Estimates only: a machine-learned model predicted what each named method would give, and no value below is a calculation or measurement. Some random noise has been added.

What does ML-estimated r2SCAN give for the impurity-modified work of separation of an interface holding S at a dose of 1.1e15 cm^-2 between Au(111) and AlF3(11-20) (rhombohedral trifluoride structure) (remark: not checked against measurements)? 0.3 J/m².
The ML-estimated r2SCAN prediction for the relaxed separation work of the Sn(100)/C54-type TiSi2(001) junction incorporating O at a dose of 1.1e15 cm^-2 (remark: not checked against measurements) is 0.04 J/m2.
The ML-estimated r2SCAN number for the relaxed work of separation (impurity left on the energetically preferred surface) of the Sb(0001)-on-ZnO(10-10) (wurtzite structure) interface carrying 1.1e15 Cr atoms per square centimetre (remark: not checked against measurements) is about 1.20 J/m2.
ML-estimated HSE06 | a pair of adjacent defects in SiGe comprising one H atom in place of a host Si atom and Au substituting for Ge | pair stabilization energy (energy saved by combining two neutral defects into a neutral complex) | about 1.01 eV
Based on ML-estimated HSE06, the defect-pair binding energy (all species neutral, positive for attraction) for one Se atom in place of a host Ge atom as a nearest neighbour of Ru substituting for Ge in germanium is estimated at about 1.7 eV.
This section concerns a complex of substitutional W on the Sn site and substitutional Ca on the Sn site at nearest-neighbour separation in rutile SnO2, whose binding energy (energy released when two neutral defects form a neutral pair) in ML-estimated HSE06 is 2.0 eV.
With exchange and correlation described by ML-estimated HSE06, the association energy (energy released on pairing, with all species neutral) for the Re_Si substitutional defect and a vacant Si site side by side in SiGe is about 0.8 eV.
